Machine-learning estimates for materials that may not exist (not first-principles results)

ML-PBE0 run on AlZrTaO6 (P312, #149) (remark: without LO-TO splitting) finished: highest-frequency Γ mode without LO–TO splitting = 812 cm^-1
ML-DFT-r2SCAN run on HgFeIn4 (I4/mcm, #140) finished: formation enthalpy = 0.12 eV atom⁻¹
ML-HSE06 with spin–orbit coupling run on ZnTe/Hg0.4375Mg0.5625Se on In0.125Al0.875As(001) (remark: this method failed a lab check) finished: CBO (Hg0.4375Mg0.5625Se relative to ZnTe) = -1.35 eV
ML-DFT-r2SCAN run on V2MoP2 (Pnnm, #58) finished: ρ(300 K) = 75 μΩ cm
ML-r²SCAN+U run on Ba2V5Ni24O36 (P4/mmm, #123) finished: predicted band gap = 0.73 eV
ML-DD-RSH-CAM run on Pr5Nb2Se4Cl9 (Immm, #71), missing Cl atom (remark: further charges may be stable; 4f levels left out) finished: (0/+1) charge transition level above the VBM = 1.34 eV
ML-r²SCAN+rVV10 run on Ge0.79Ta0.21O2.105 glass (remark: a learned potential made the glass) finished: elastic modulus (E) = 56 GPa
ML-r²SCANh run on ordered Al0.75In0.0625Ga0.1875As (P-4, #81) finished: clamped-ion dielectric permittivity ε(∞) = 8.7
ML-r²SCAN+rVV10 with HSE06 band edges run on 1L antimonene on a Bi (01-12) electrode (remark: this method failed a lab check) finished: φ_Bn = 0.72 eV
ML-DFT-HSE06 run on amorphous Te64Al19Ta17 oxynitride with 11% N (remark: a learned potential made the glass) finished: predicted band gap including tail states = 3.35 eV
ML-r²SCAN with HSE06 band edges run on LiBaAl3N4 (P-1), N on Al's site (remark: further charges may be stable) finished: (-1/0) charge transition level above the VBM = 2.11 eV
ML-DFT-r2SCAN run on CdZnSiSe4 (I-4, #82), (110) surface plane finished: γ_surf = 0.49 J m⁻²
ML-r²SCAN+rVV10 run on P6/mmm LaZn5 (0001)/I4/mmm WSi2 (110) junction (remark: this method failed a lab check) finished: interface separation energy = 3.10 J m⁻²
ML-r²SCANh run on LiInAs2 (P-42_1m, #113) finished: predicted band gap = 1.42 eV
ML-r²SCAN+rVV10 with HSE06 band edges run on Pnma SrIn2O4 (100) on Pn-3m Ag2O (100) finished: VBO (SrIn2O4 relative to Ag2O) = -1.03 eV
ML-DFT-r2SCAN run on Ba3V2Sn3N7 (P4/mmm, #123), (001) surface plane finished: γ_surf = 0.32 J m⁻²
ML-GW (G0W0 from r²SCAN) run on Ca3C3Te (P-6m2, #187) finished: predicted band gap = 2.23 eV
ML-DFT-HSE06 run on RbLiVCl6 (P312, #149) finished: predicted band gap = 2.39 eV
ML-DFT-r2SCAN run on MgAl4O7 (Pmn2_1, #31) finished: clamped-ion dielectric permittivity ε(∞) = 2.45
ML-r²SCAN with HSE06 band edges run on NaGaS2 (R-3m), Na on Ga's site (remark: further charges may be stable) finished: (0/+1) charge transition level above the VBM = 0.46 eV
ML-DFT-HSE06 run on K2Mn2SbO7 (P-1, #2) finished: predicted band gap = 2.68 eV
ML-r²SCAN+rVV10 with HSE06 band edges run on α-cristobalite-type SiO2 (101) with a Cu (111) overlayer finished: φ_Bn = 3.90 eV
ML-r²SCAN+U and HSE06 run on CaNiAl4O8 (R3m) finished: total (electronic + ionic) dielectric constant = 11.2
ML-r²SCAN+rVV10 run on Gd3Zn2IrO8 (Cmcm) finished: shear modulus G = 52 GPa
ML-r²SCAN+rVV10 run on amorphous Zn–W–Si–O (38.9 at.% Zn, 3.2 at.% W, 3.2 at.% Si and 54.8 at.% O) (remark: a learned potential made the glass) finished: energy of formation ΔE_f = -1.78 eV atom⁻¹
ML-DFT-HSE06 run on Si12H8BrF3N2O3 (P-1) finished: predicted band gap = 2.99 eV
ML-r²SCAN with HSE06's shift run on La0.72Al0.15Ge0.13O1.565 glass (remark: a learned potential made the glass; this method failed a lab check) finished: predicted Tauc-plot optical bandgap = 5.20 eV
ML-DFT-r2SCAN run on ordered Mg0.5Cd0.5S (R-3m, #166) (remark: without LO-TO splitting) finished: highest-frequency Γ mode without LO–TO splitting = 311 cm^-1
ML-DFT-r2SCAN run on Pt4Ag13 (C2/m) finished: formation enthalpy = -0.01 eV atom⁻¹
ML-DFT-r2SCAN run on crystalline HfYC2 on amorphous Al2O3 with 2 O/nm² between them (remark: a learned potential made the glass) finished: work per unit area to separate the interface without relaxation = 3.54 J m⁻²
ML-r²SCAN+rVV10 run on monolayer PtSe2 on Ru(11-20) finished: energy per unit area to separate the interface into unrelaxed slabs = 3.88 J m⁻²
ML-DFT-r2SCAN run on Al12In5Fe3Co10Pd (C2/c, #15) finished: shear modulus G = 73 GPa